# Approximate values from a learned model for known or invented materials

amorphous Ge15S69Se16; ML-r2SCAN+D3 (remark: a learned potential made the glass); predicted band gap excluding tail states: 2.26 eV
non-crystalline gallium-germanium-selenium-sulfur (27 at.% Ga, 20 at.% Ge, 11 at.% Se and 42 at.% S); ML-HSE06 (remark: a learned potential made the glass); predicted band gap excluding tail states: 2.41 eV
non-crystalline silicon-antimony-selenium (23 at.% Si, 11 at.% Sb and 66 at.% Se); ML-HSE06 (remark: a learned potential made the glass); predicted band gap excluding tail states: 2.63 eV
non-crystalline Si$_{23.3}$Al$_{9.5}$Sc$_{2.5}$O$_{64.7}$; ML-HSE06 (remark: a learned potential made the glass); predicted E$_g$ including tail states: 5.75 eV
non-crystalline gallium-germanium-arsenic-sulfur (4 at.% Ga, 16 at.% Ge, 37 at.% As and 43 at.% S); ML-r2SCAN+D3 (remark: a learned potential made the glass); predicted band gap excluding tail states: 1.71 eV
non-crystalline antimony-sulfur (28 at.% Sb and 72 at.% S); ML-r2SCAN+D3 (remark: a learned potential made the glass); predicted band gap excluding tail states: 1.41 eV
amorphous Ge38Sb13Te49; ML-HSE06 (remark: a learned potential made the glass); predicted band gap excluding tail states: 1.20 eV
non-crystalline germanium-arsenic-tellurium-selenium (9 at.% Ge, 6 at.% As, 74 at.% Te and 11 at.% Se); ML-HSE06 (remark: a learned potential made the glass); predicted band gap excluding tail states: 1.30 eV
amorphous Ta48La31Sb21 oxide; ML-r2SCAN (remark: a learned potential made the glass); predicted E$_g$ including tail states: 3.76 eV
non-crystalline Al$_{35.4}$Mg$_{5.8}$O$_{58.8}$; ML-HSE06 (remark: a learned potential made the glass); predicted E$_g$ including tail states: 5.05 eV
amorphous La61Sb27Ti12 oxide; ML-HSE06 (remark: a learned potential made the glass); predicted E$_g$ including tail states: 4.61 eV
non-crystalline Si$_{27.4}$Ta$_{6.3}$Mg$_{3.3}$O$_{41.6}$N$_{21.4}$; ML-HSE06 (remark: a learned potential made the glass); predicted E$_g$ including tail states: 3.49 eV
non-crystalline Ta$_{17.8}$Si$_{14}$O$_{60.1}$N$_{8.2}$; ML-HSE06 (remark: a learned potential made the glass); predicted E$_g$ including tail states: 3.91 eV
non-crystalline germanium-antimony-selenium (18 at.% Ge, 17 at.% Sb and 65 at.% Se); ML-r2SCAN+D3 (remark: a learned potential made the glass); predicted band gap excluding tail states: 1.71 eV
non-crystalline Si$_{34}$Mg$_{3.4}$O$_{45.1}$N$_{17.5}$; ML-HSE06 (remark: a learned potential made the glass); predicted E$_g$ including tail states: 4.68 eV
non-crystalline germanium-silicon-antimony-tellurium (5 at.% Ge, 17 at.% Si, 28 at.% Sb and 50 at.% Te); ML-r2SCAN+D3 (remark: a learned potential made the glass); predicted band gap excluding tail states: 1.10 eV
non-crystalline Si$_{29.1}$Mg$_{10.8}$O$_{42.7}$N$_{17.5}$; ML-r2SCAN (remark: a learned potential made the glass); predicted E$_g$ including tail states: 3.50 eV
amorphous Sb46Y33Al21 oxynitride with 15% N; ML-HSE06 (remark: a learned potential made the glass); predicted E$_g$ including tail states: 3.41 eV
non-crystalline Si$_{32.2}$Sc$_{1.3}$O$_{66.4}$; ML-HSE06 (remark: a learned potential made the glass); predicted E$_g$ including tail states: 6.26 eV
non-crystalline Si$_{24.7}$Sc$_{15.1}$O$_{36.1}$N$_{24.1}$; ML-r2SCAN (remark: a learned potential made the glass); predicted E$_g$ including tail states: 3.08 eV
amorphous Sb79Sr12Mg9 oxynitride with 32% N; ML-HSE06 (remark: a learned potential made the glass); predicted E$_g$ including tail states: 2.73 eV
non-crystalline Ti$_{15.8}$Si$_{13}$La$_{5.5}$O$_{65.8}$; ML-HSE06 (remark: a learned potential made the glass); predicted E$_g$ including tail states: 4.48 eV
non-crystalline gallium-arsenic-antimony-sulfur (8 at.% Ga, 24 at.% As, 36 at.% Sb and 32 at.% S); ML-HSE06 (remark: a learned potential made the glass); predicted band gap excluding tail states: 1.59 eV
amorphous 89SiO2–6TiO2–5MgO (mol%); ML-HSE06 (remark: a learned potential made the glass); predicted E$_g$ including tail states: 4.88 eV
non-crystalline arsenic-tellurium (13 at.% As and 87 at.% Te); ML-r2SCAN+D3 (remark: a learned potential made the glass); predicted band gap excluding tail states: 0.85 eV
non-crystalline Si$_{28.1}$Mg$_6$Sc$_{1.4}$O$_{64.4}$; ML-HSE06 (remark: a learned potential made the glass); predicted E$_g$ including tail states: 5.69 eV
non-crystalline germanium-arsenic-sulfur (19 at.% Ge, 26 at.% As and 55 at.% S); ML-HSE06 (remark: a learned potential made the glass); predicted band gap excluding tail states: 2.64 eV
non-crystalline Al$_{19.5}$Si$_{12.4}$Y$_{5.6}$O$_{62.5}$; ML-r2SCAN (remark: a learned potential made the glass); predicted E$_g$ including tail states: 4.48 eV
non-crystalline gallium-arsenic-sulfur (13 at.% Ga, 36 at.% As and 51 at.% S); ML-r2SCAN+D3 (remark: a learned potential made the glass); predicted band gap excluding tail states: 1.74 eV
non-crystalline germanium-silicon-arsenic-tellurium-selenium (22 at.% Ge, 15 at.% Si, 25 at.% As, 5 at.% Te and 33 at.% Se); ML-HSE06 (remark: a learned potential made the glass); predicted band gap excluding tail states: 1.83 eV
non-crystalline aluminum-germanium-tellurium (15 at.% Al, 6 at.% Ge and 79 at.% Te); ML-HSE06 (remark: a learned potential made the glass); predicted band gap excluding tail states: 1.33 eV
non-crystalline germanium-silicon-tellurium-selenium (35 at.% Ge, 9 at.% Si, 26 at.% Te and 30 at.% Se); ML-HSE06 (remark: a learned potential made the glass); predicted band gap excluding tail states: 1.65 eV